Values estimated by a neural network (not calculations)

With ML-DD-RSH-CAM, we obtain for the Hᵢ defect in Lu₆WO₁₂ (R3̄) (remark: further charges may be stable) an E(+/0) - E_VBM of 4.17 eV.
Calculations on LaYCr₂O₈ (C2/m) with ML-HSE06 yield an estimated band gap of 1.92 eV.
Calculations on the As_Te defect in BaSr₃Te₂O₁₀ (P6₃/mmc) with ML-r2SCAN with HSE06 band edges (remark: further charges may be stable) yield an E(0/−) - E_VBM of 1.50 eV.
With an ML model of the study of adsorption in HSE06 (starting from r2SCAN's structures), we obtain for the (201) surface of SnSiO4 (P-421m) an E_ads(H) from HSE06 of -0.81 eV.
With ML-r2SCAN+U, we obtain for MgCr2O4 (Cmmm) (at 300 K) a lattice thermal conductivity κ_pure of isotopically pure material of 31.7 W/(m·K).
With ML-r2SCAN+rVV10, we obtain for Si₀.₆₃Hf₀.₂₈Zr₀.₀₉O₂ glass (remark: a learned potential made the glass) a mass density of 4.24 g/cc.
Calculations on Cs2NaAcCl6 (P4/mbm) with ML-r2SCAN and r2SCAN+rVV10 yield a low-frequency dielectric constant of 7.7.
With ML-r²SCAN, we obtain for a-SiO₂/(Cs,Mg)Ox/a-HfO₂ (Cs:Mg = 75:25 in the interlayer) (remark: a learned potential made the glass; this method failed a lab check; the HfO2 is largely crystalline) a change in threshold voltage of -1.871 V.
Calculations on a pair of Na_Ru and Ru_Na antisite defects in Na₂RuO₄ (P2₁/c) (charge: 0) with ML-r²SCAN yield a defect formation energy E_form of a closely spaced antisite pair of 3.20 eV.
Calculations on a (112)-oriented surface of RbTaH₈C₅N₄ (P4/nmm) with ML-r2SCAN+rVV10 yield an E_vac − E_VBM of 4.72 eV.
Calculations on a (011̄1)-oriented surface of U₂N₂Se (P3̄m1) with ML-r²SCAN yield a surface energy per unit area of 0.93 J m⁻².
Calculations on the (10-10) surface of Sr3In2WO9 (P-3m1) with ML-RPBE yield a ΔE_O (RPBE) of 1.94 eV.